Estimates for ideal, clean interfaces

Fm-3m BaO(100) on P21/m HfS3(001); surrogate r²SCAN+rVV10; work of separation: 0.39 J/m²
R-3m SrCN2(01-12) on Cmcm Ca3VN3(001); surrogate r²SCAN+rVV10; work of separation: 1.01 J/m²